Learned estimates of DFT results for known or invented materials (not first-principles results):

## amorphous SiO2/HfO2 interface modified by an oxide layer of 50 at.% Ce and 50 at.% W on a cation basis
ML-r2SCAN meta-GGA results
remark: a learned potential made the glass; this method failed a lab check; the HfO2 is largely crystalline
change in threshold voltage: -0.474 V

## amorphous SiO2/HfO2 interface modified by an oxide layer of 50 at.% Ta and 50 at.% Tc on a cation basis
ML-r2SCAN meta-GGA results
remark: a learned potential made the glass; this method failed a lab check; the HfO2 is largely crystalline
change in threshold voltage: -0.252 V

## amorphous SiO2/HfO2 interface modified by an oxide layer of 50 at.% Gd and 50 at.% V on a cation basis
ML-r2SCAN meta-GGA results
remark: a learned potential made the glass; this method failed a lab check; the HfO2 is largely crystalline
change in threshold voltage: -0.259 V

## amorphous SiO2/HfO2 interface modified by an oxide layer of 75 at.% Cs and 25 at.% Ba on a cation basis
ML-r2SCAN meta-GGA results
remark: a learned potential made the glass; this method failed a lab check; the HfO2 is largely crystalline
change in threshold voltage: -2.076 V

## amorphous SiO2/HfO2 interface modified by an oxide layer of 75 at.% Eu and 25 at.% Ba on a cation basis
ML-r2SCAN meta-GGA results
remark: a learned potential made the glass; this method failed a lab check; the HfO2 is largely crystalline
change in threshold voltage: -0.707 V

## amorphous SiO2/HfO2 interface modified by an oxide layer of 75 at.% Cs and 25 at.% Ti on a cation basis
ML-r2SCAN meta-GGA results
remark: a learned potential made the glass; this method failed a lab check; the HfO2 is largely crystalline
change in threshold voltage: -1.722 V

## amorphous SiO2/HfO2 with an oxide layer of 75% Sr and 25% Zr
ML-r2SCAN meta-GGA results
remark: a learned potential made the glass; this method failed a lab check; the HfO2 is largely crystalline
change in threshold voltage: -0.946 V

## amorphous SiO2/HfO2 with an oxide layer of 75% Tm and 25% C
ML-r2SCAN meta-GGA results
remark: a learned potential made the glass; this method failed a lab check; the HfO2 is largely crystalline
change in threshold voltage: -0.292 V

## amorphous SiO2/HfO2 interface modified by an oxide layer of 75 at.% Li and 25 at.% Ti on a cation basis
ML-r2SCAN meta-GGA results
remark: a learned potential made the glass; this method failed a lab check; the HfO2 is largely crystalline
change in threshold voltage: -0.780 V

## amorphous SiO2/HfO2 with an oxide layer of 50% Sm and 50% V
ML-r2SCAN meta-GGA results
remark: a learned potential made the glass; this method failed a lab check; the HfO2 is largely crystalline
change in threshold voltage: -0.288 V

## amorphous SiO2/HfO2 interface modified by an oxide layer of 50 at.% Dy and 50 at.% Eu on a cation basis
ML-r2SCAN meta-GGA results
remark: a learned potential made the glass; this method failed a lab check; the HfO2 is largely crystalline
change in threshold voltage: -0.412 V

## amorphous SiO2/HfO2 with an oxide layer of 75% C and 25% Ta
ML-r2SCAN meta-GGA results
remark: a learned potential made the glass; this method failed a lab check; the HfO2 is largely crystalline
change in threshold voltage: -0.512 V

## amorphous SiO2/HfO2 interface modified by an oxide layer of 75 at.% Ta and 25 at.% Gd on a cation basis
ML-r2SCAN meta-GGA results
remark: a learned potential made the glass; this method failed a lab check; the HfO2 is largely crystalline
change in threshold voltage: -0.173 V

## a-SiO2/beryllium oxide/a-HfO2 heterostructure with an interlayer cation sheet density of 3.6×10¹⁴ cm⁻²
ML-r2SCAN meta-GGA results
remark: a learned potential made the glass; this method failed a lab check; the HfO2 is largely crystalline
change in threshold voltage: 0.054 V

## amorphous SiO2/HfO2 interface modified by an oxide layer of 50 at.% Sn and 50 at.% Ti on a cation basis
ML-r2SCAN meta-GGA results
remark: a learned potential made the glass; this method failed a lab check; the HfO2 is largely crystalline
change in threshold voltage: -0.115 V

## amorphous SiO2/HfO2 with an oxide layer of 50% Ho and 50% Tm, at 10.9×10¹⁴ cations/cm²
ML-r2SCAN meta-GGA results
remark: a learned potential made the glass; this method failed a lab check; the HfO2 is largely crystalline
change in threshold voltage: -0.293 V